Surrogate-model predictions

* zinc-blende gallium(III) arsenide, vacancy-mediated Fe diffusion on the Ga sublattice, charge state -1: ML-predicted HSE06 migration barrier 2.19 eV
* rutile stannic oxide, migration of the Ta interstitial, charge state +2: surrogate HSE06 migration barrier 1.5 eV